OK so P63/mcm Ru10Ga3Ge7 has an ML-estimated unit-cell parameter c of 5.65 angstroms.
Datasheet — Na₄Al₄Sn₁₉
ML-estimated band gap ........ 0.42 eV